Surrogate-model predictions

At the ML-estimated HSE level, the Lu–Sr complex (Lu_Hf–Sr_Hf) in polar orthorhombic HfO2 in Pca2_1, no. 29 (remark: shallow levels aren't counted) shows a transition level ε(-3/-1) measured from the VBM of 1.45 eV.

According to ML-predicted HSE, migration of the Ni_C–V_C pair in SiC in P6_3mc, no. 186 (4H, q = 0) has a migration barrier of 4.58 eV.

According to surrogate HSE, the Ga–Ga complex (Ga_Al–Ga_N) in AlN has a complex binding energy for Fermi level in the middle of the gap (positive means attraction) of 0.32 eV.

According to surrogate HSE, Mo on Si's site next to interstitial Cu in HfSiO4 in I41/amd (remark: shallow levels aren't counted) has a transition level ε(+1/+2) measured from the VBM of 3.21 eV.

According to ML-estimated HSE, the P–Si complex (P_N–Si_N) in GaN (remark: shallow levels aren't counted) has a transition level ε(+2/+3) measured from the VBM of 0.35 eV.

At the ML-HSE level, C on Si's site next to interstitial Mn in diamond cubic Si in Fd-3m (remark: shallow levels aren't counted) shows a transition level ε(0/+1) measured down from the CBM of 0.3 eV.

At the ML-predicted r²SCAN level, migration of the F interstitial in GaAs (q = +1) shows a migration barrier of 1.54 eV.

At the ML-r²SCAN level, migration of the Br interstitial in SnO in P4/nmm, no. 129 (tetragonal, q = +1) shows a migration barrier of 0.77 eV.

According to surrogate HSE, the Ga–Mg complex (Ga_Mo–Mg_Mo) in molybdenite (MoS2) in P6_3/mmc, no. 194 (remark: shallow levels aren't counted) has a transition level ε(-1/0) measured from the VBM of 0.24 eV.

At the ML-HSE level, migration of the Co interstitial in ZrO2 in P4_2/nmc, no. 137 (tetragonal, q = +3) shows a migration barrier of 2.59 eV.

At the ML-estimated HSE level, migration of the Mn interstitial in Al2O3 in R-3c, no. 167 (corundum, q = 0) shows a migration barrier of 2.39 eV.

At the ML-HSE level, the C–Be complex (C_Si–Be_i) in α-quartz SiO2 in P3_221, no. 154 shows a complex binding energy for (C_Si-Be_i)[-2] from C_Si[-2] + Be_i[0] (positive means attraction) of 2.77 eV.

At the surrogate HSE level, Cd on Cu's site next to Na on Cu's site in Cu2O in Pn-3m shows a complex binding energy for neutral pair from neutral constituents (positive means attraction) of 0.12 eV.

According to surrogate HSE, the F–O complex (F_i–O_i) in bixbyite In2O3 (remark: shallow levels aren't counted) has a transition level ε(-1/0) measured from the VBM of 1.52 eV.

At the ML-estimated HSE level, the Ge–K complex (Ge_B–K_B) in hexagonal BN (remark: shallow levels aren't counted) shows a transition level ε(+1/+3) measured from the VBM of 0.06 eV.

According to estimated HSE, the Na–Nb complex (Na_In–Nb_In) in CuAu-I ordered InGaAs2 in P-4m2, no. 115 (ordered alloy) has a complex binding energy for (Na_In-Nb_In)[0] from Na_In[-2] + Nb_In[+2] (positive means attraction) of 1.12 eV.